Estimates, from a fitted model

# ML-estimated ionization energy [electronvolts]; ML-estimated bulk modulus [GPa]; ML-estimated atomic volume [Å³]
RbFe2O3: 3.84 69 14.91
Tl3InAg2Se6: 5.65 31 26.4
AsBaLi [Pnma]: 3.39 37 26.8
CdIn4As4Se: 5.44 57 28.0
SnP2H5CI3: 5.51 10 22.5
SnH6NBr3O: 6.28 14 16.15
AgAs3H2C2: 5.35 18 16.85
aluminum monoxide [P63/mmc]: 5.62 120 12.11